Estimates for ideal, clean interfaces

formula; functional; remark; separation work [J/m²]
P63/mmc PtSn(10-10) on I-42d CuAlSe2(110); ML-estimated r²SCAN+rVV10; this method failed a lab check: work of separation; 1.19
orthorhombic FeAl₆ (001) on an orthorhombic Ti₆Ge₅ (011) substrate; ML-estimated r²SCAN+rVV10; -; 3.1